1. orthorhombic TaB(111)/cubic GaP(110) interface: ML-r²SCAN+rVV10 with HSE06 band edges (remark: this method failed a lab check) Schottky barrier to the conduction band 1.02 eV